Mg4Be9Zn5Cd2Te20 in C2, As_Te defect
functional: an ML model of the study of a defect (r2SCAN+rVV10, against HSE06's band edges)
remark: further charges may be stable
defect's formation energy in mid-gap, under the growth that favours it: 0.1 eV